A fitted model's guesses (not first-principles results):

formula & symmetry & system & method & HSE06 adsorption energy of Cl [eV] \\
\hline
Fe$_{2}$Ge$_{3}$Al & Cmmm, #65 & (041) slab & an ML model of the study of adsorption in HSE06 (starting from r2SCAN's structures) & -1.32 \\